Estimates for ideal, clean interfaces

* Pt3Ge(101) (I4/mcm)/CaCO3(10-14) (R-3c) stack: ML-estimated r2SCAN+rVV10 (remark: this method failed a lab check: work of separation) work of interfacial separation 0.7 J/m²
* ScB12(100) (Fm-3m)/K3OI(100) (Pm-3m) stack: ML-estimated r2SCAN+rVV10 (remark: this method failed a lab check: work of separation) work of interfacial separation 2.3 J/m²
* Mo5Ge3(110) (I4/mcm)/Mo2B(211) (I4/mcm) stack: ML-estimated r2SCAN+rVV10 work of interfacial separation 4.4 J/m²
* I4/mcm Hf2Si(211) on I4/mcm Cr5B3(101): ML-estimated r2SCAN+rVV10 work of interfacial separation 5 J/m²